| crystal | space group | theory | remark | result |
|---|---|---|---|---|
| MgS(100) covered by NdSe(100) | - | ML-r2SCAN+rVV10 with HSE06 band edges | this method failed a lab check; 4f levels left out | electron Schottky barrier 0.48 eV |
| Ag$_2$S (001) | P2$_1$2$_1$2$_1$ | ML-r2SCAN+rVV10 | - | ionization potential (IP) 5.69 eV |